At the ML-r²SCAN level, a neutral hafnium vacancy in Hf<sub>3</sub>Ge [P4<sub>2</sub>/n] (Hf-rich) shows a formation energy of 2.81 eV.